Estimates for ideal, clean interfaces

[ML-predicted r²SCAN+rVV10] Ta-terminated 211 MAX-type Ta₂AlC(0001) with a cerium(001) overlayer (remark: this method has passed no lab check, and failed one on pairs that react): interface separation energy = 3.54 J m-2
[ML-predicted r²SCAN+rVV10] zinc indium selenide (100) (I-4)/zinc germanium arsenide (100) (I-42d) interface: work of separation per unit area = 1.35 J m-2
[ML-predicted r²SCAN+rVV10] SrHg(110) (Pm-3m)/Y₃Ge₄(001) (Cmcm) interface: work of separation per unit area = 1.53 J m-2
[ML-predicted r²SCAN+rVV10] molybdenum disilicide (001) (I4/mmm)/aluminum antimonide (100) (F-43m) interface (remark: this method failed a lab check: work of separation): work of separation per unit area = 1.86 J m-2
[ML-predicted r²SCAN+rVV10] Co₂AlSi₂(0001) (P-3m1)/lanthanum antimonide (100) (Fm-3m) interface: work of separation per unit area = 1.51 J m-2
[ML-predicted r²SCAN+rVV10] NbRh₃(110) (Pm-3m)/germanium(110) (Fd-3m) interface (remark: this method failed a lab check: work of separation): work of separation per unit area = 4.62 J m-2
[ML-predicted r²SCAN+rVV10] molybdenum(110) (Im-3m)/iron platinum (001) (P4/mmm) interface: work of separation per unit area = 5.35 J m-2
[ML-predicted r²SCAN+rVV10] palladium monosilicide (111) (Pnma)/ruthenium dioxide (110) (P4₂/mnm) interface: work of separation per unit area = 2.66 J m-2